# Estimates from a network trained on simulations for materials that may not exist (not simulated directly)

According to ML-r2SCAN, a-(Al2O3)0.261(SiO2)0.379(MgO)0.314(P2O5)0.046 (remark: a learned potential made the glass) has a low-frequency dielectric constant of 6.78.

According to ML-r2SCAN, amorphous Al62Co23B15 oxide (remark: a learned potential made the glass) has a low-frequency dielectric constant of 8.7.

At the ML-r2SCAN level, amorphous Ga63In28Sn9 oxide (remark: a learned potential made the glass) shows a low-frequency dielectric constant of 13.2.

According to ML-r2SCAN, a-(TiO2)0.763(La2O3)0.075(SiO2)0.161 (remark: a learned potential made the glass) has a low-frequency dielectric constant of 23.3.

According to ML-r2SCAN, amorphous B58Ca40Al2 oxynitride with 44% N (remark: a learned potential made the glass) has a low-frequency dielectric constant of 9.4.

At the ML-r2SCAN level, amorphous Si49Al30Co21 oxynitride with 22% N (remark: a learned potential made the glass) shows a low-frequency dielectric constant of 7.5.

At the ML-r2SCAN level, a-(HfO2)0.77(BaO)0.17(GeO2)0.06 (remark: a learned potential made the glass) shows a low-frequency dielectric constant of 16.6.

According to ML-r2SCAN, amorphous Sn70Ga22Li8 oxide (remark: a learned potential made the glass) has a low-frequency dielectric constant of 13.9.

According to ML-r2SCAN, amorphous Y28Al27S25Ga20 oxide (remark: a learned potential made the glass) has a low-frequency dielectric constant of 9.9.

According to ML-r2SCAN, a-(TiO2)0.65(SrO)0.19(HfO2)0.1(ZrO2)0.06 (remark: a learned potential made the glass) has a low-frequency dielectric constant of 23.5.

According to ML-r2SCAN, amorphous C44B40Si16 at 2.527 g/cm³ (remark: a learned potential made the glass) has a low-frequency dielectric constant of 13.1.

According to ML-r2SCAN, a-Si65Te35 (remark: a learned potential made the glass) has a low-frequency dielectric constant of 13.2.